{"formula": "cubic Ta3Ga (210) surface", "sg": "Pm-3n", "xc": "ML-r²SCAN+rVV10", "E_vac − EF [eV]": 4.30}
{"formula": "monoclinic Fe2Co3B2Rh (10-1) surface", "sg": "P2/c", "xc": "ML-r²SCAN", "E_vac − EF [eV]": 4.57}